crystal	space group	method	static dielectric constant
lutetium aluminum oxide LuAlO4	P2_1/c	ML-r2SCAN	12